These calculated values have been blurred a little, so none is exact.

The approximate r2SCAN+rVV10 with HSE06 band edges data give the electron barrier from the lower sheet into the upper for a molybdenum diselenide/molybdenum disulfide heterobilayer as 0.20 eV.
When a phosphorene/molybdenum sulfide selenide heterobilayer is treated with approximate r2SCAN+rVV10 with HSE06 band edges, the electron barrier from the lower sheet into the upper is about 0.58 eV.
For the electron barrier from the lower sheet into the upper of a molybdenum trioxide/WSi2N4 heterobilayer (remark: unreliable, as it has next to no gap), approximate r2SCAN+rVV10 with HSE06 band edges yields about -1.6 eV.
Approximate r2SCAN+rVV10 with HSE06 band edges puts the electron barrier from the lower sheet into the upper for a Mo0.75W0.25Se2/WTeSe heterobilayer at 0.4 eV.
At the approximate r2SCAN+rVV10 with HSE06 band edges level, the electron barrier from the lower sheet into the upper for a Mo0.75W0.25Te2/lead iodide heterobilayer is about 0.2 eV.
In the case of a molybdenum diselenide/PbFI heterobilayer, the electron barrier from the lower sheet into the upper from approximate r2SCAN+rVV10 with HSE06 band edges is 0.67 eV.
Applied to LaOCl on WSSe, approximate r2SCAN+rVV10 with HSE06 band edges gives the electron barrier from the lower sheet into the upper as about 1.1 eV.
Going by approximate r2SCAN+rVV10 with HSE06 band edges, the electron barrier from the lower sheet into the upper for a copper tungsten sulfide/molybdenum ditelluride heterobilayer should be about 0.01 eV.
The electron barrier from the lower sheet into the upper that approximate r2SCAN+rVV10 with HSE06 band edges assigns to HfSe2 on SnS is about -1.11 eV.
When a bismuth tellurobromide/lead iodide heterobilayer is treated with approximate r2SCAN+rVV10 with HSE06 band edges, the electron barrier from the lower sheet into the upper is about -1.5 eV.
We report the approximate r2SCAN+rVV10 with HSE06 band edges electron barrier from the lower sheet into the upper for a BiBrTe/tungsten diselenide heterobilayer as about -0.8 eV.
With approximate r2SCAN+rVV10 with HSE06 band edges, the electron barrier from the lower sheet into the upper for a bismuth telluride/MoSi2N4 heterobilayer is about -1.4 eV.
Estimated electron barrier from the lower sheet into the upper for a Mo0.25W0.75S2/MoSeTe heterobilayer (approximate r2SCAN+rVV10 with HSE06 band edges): -0.55 eV.
The approximate r2SCAN+rVV10 with HSE06 band edges electron barrier from the lower sheet into the upper for an indium monoselenide/SiH heterobilayer is -1.26 eV.
Note on a PtSSe/platinum ditelluride heterobilayer: electron barrier from the lower sheet into the upper with approximate r2SCAN+rVV10 with HSE06 band edges is -0.38 eV.
Turning to an arsenene/tin disulfide heterobilayer, the approximate r2SCAN+rVV10 with HSE06 band edges electron barrier from the lower sheet into the upper amounts to about 1.4 eV.
For a WSi2N4/tungsten sulfoselenide heterobilayer, we find the approximate r2SCAN+rVV10 with HSE06 band edges electron barrier from the lower sheet into the upper to be 1.2 eV.
The approximate r2SCAN+rVV10 with HSE06 band edges electron barrier from the lower sheet into the upper for a tungsten sulfoselenide/WSSe heterobilayer is -0.73 eV.
